At the ML-DFT-r2SCAN level, AgH7C5O2 (Cmm2) shows a Young's modulus (Y) of 17.0 GPa.
At the ML-r2SCAN+rVV10 level, C10H16Li4N2Pd10 (P-1, #2) shows a Young's modulus (Y) of 44.2 GPa.
According to ML-DFT-r2SCAN, CoInTe2 (Cc) has a Young's modulus (Y) of 38.6 GPa.
At the ML-DFT-r2SCAN level, Ni3CuAu4 (P4/mmm, #123) shows a Young's modulus (Y) of 118 GPa.